Estimates for ideal, clean interfaces

| formula | theory | remark | work of separation (WoS) [J m⁻²] |
|---|---|---|---|
| R-3c LaCuO3(01-12) on I-42m Ag2ZnSnS4(001) | ML-r2SCAN+rVV10 | this method failed a lab check: work of separation | 0.96 |
| LaPb₃ (110) (Pm3̄m)/BaTiO₃ (110) (P4mm) interface | ML-r2SCAN+rVV10 | this method failed a lab check: work of separation | 1.28 |
| HgIn (011̄2) (R3̄m)/Li (100) (Im3̄m) interface | ML-r2SCAN+rVV10 | - | 1.66 |
| Ni₃S₂ (011̄2) (R32)/GdScO₃ (001) (Pnma) interface | ML-r2SCAN+rVV10 | this method failed a lab check: work of separation | 1.64 |